# Learned estimates of DFT results for possibly hypothetical materials (not first-principles results)

Task: estimate the ML-r²SCAN with HSE06 band edges result for the Ti3Ga/ZnO (10-10) interface (remark: this method failed a lab check).
Answer: electron injection barrier -0.30 eV

Task: estimate the ML-r²SCAN with HSE06 band edges result for the MgLa/c-BN (001) interface (remark: this method failed a lab check).
Answer: electron injection barrier 3.43 eV

Task: estimate the ML-r²SCAN with HSE06 band edges result for the MnSi/ZnTe (001) interface (remark: this method failed a lab check).
Answer: electron injection barrier 1.33 eV

Task: estimate the ML-r²SCAN with HSE06 band edges result for the Pd2Ge/6H-SiC (0001) interface (remark: this method failed a lab check).
Answer: electron injection barrier 1.30 eV

Task: estimate the ML-r²SCAN with HSE06 band edges result for the TaPt3/SiGe (001) interface (remark: this method failed a lab check).
Answer: electron injection barrier 0.75 eV

Q: What does ML-r²SCAN with HSE06 band edges give for the Ta3Sn/CdSe (000-1) interface (remark: this method failed a lab check)?
A: The electron injection barrier is 0.27 eV.

Q: What does ML-r²SCAN with HSE06 band edges give for Rh2P on Si(111), with segregated Pt (remark: this method failed a lab check)?
A: The electron injection barrier is 0.59 eV.

Q: What does ML-r²SCAN with HSE06 band edges give for the Ta3Au/ZnO (000-1) interface (remark: this method failed a lab check)?
A: The electron injection barrier is 0.18 eV.

Task: estimate the ML-r²SCAN with HSE06 band edges result for the NbS/ZnO (0001) interface (remark: this method failed a lab check).
Answer: electron injection barrier -0.58 eV

Q: What does ML-r²SCAN with HSE06 band edges give for YSn3 on 4H-SiC(0001) (remark: this method failed a lab check)?
A: The electron injection barrier is 1.36 eV.

Q: What does ML-r²SCAN with HSE06 band edges give for the Mo3S4/ZnO (10-10) interface (remark: this method failed a lab check)?
A: The electron injection barrier is 0.34 eV.

Q: What does ML-r²SCAN with HSE06 band edges give for the BaSi6/Si (110) interface (remark: this method failed a lab check)?
A: The electron injection barrier is 0.66 eV.